* InB2O4(OH) (I-4m2): ML-r2SCAN hole–LO-phonon Fröhlich coupling α_h 5.5
* orthorhombic LiCdNbO4 (Pnma): ML-r2SCAN hole–LO-phonon Fröhlich coupling α_h 4.6
* LuMg8Cd7GaS18 (P-1): ML-r2SCAN hole–LO-phonon Fröhlich coupling α_h 2.32
* tetragonal Cs2UO4 (I4/mmm): ML-r2SCAN hole–LO-phonon Fröhlich coupling α_h 4.6